Machine-learning estimates, not calculations

Calculations on P42/nmc HfO2(101) on Fm-3m SnF3(111) with surrogate r2SCAN+rVV10 yield an interface separation energy of 0.94 J/m².
With surrogate r2SCAN+rVV10, we obtain for a film of hexagonal K3Bi(0001) on rhombohedral ZnTiO3(0001) an interface separation energy of 0.93 J/m².